Surrogate-model predictions

V2AlC (0001) on a V3B2 (100) substrate by estimated r²SCAN+rVV10 -> work of separation 5.29 J m⁻²
TiSi2 (010) [Fddd] on an Au (100) substrate by estimated r²SCAN+rVV10 -> work of separation 2.81 J m⁻²
SrCl2 (111) on a CeO2 (111) substrate by estimated r²SCAN+rVV10 -> work of separation 0.38 J m⁻²
BaBiO3 (10-1) on a cubic CdSe (110) substrate by estimated r²SCAN+rVV10 -> work of separation 0.88 J m⁻²